Machine-learning estimates, not calculations

surrogate HSE06 predicts that a defect pair of an interstitial Cu atom and a Ti-on-Hf substitution in monoclinic hafnium(IV) oxide [P2<sub>1</sub>/c] (remark: shallow levels aren't counted) has a (0/1+) level's depth below the conduction band minimum of 2.35 eV.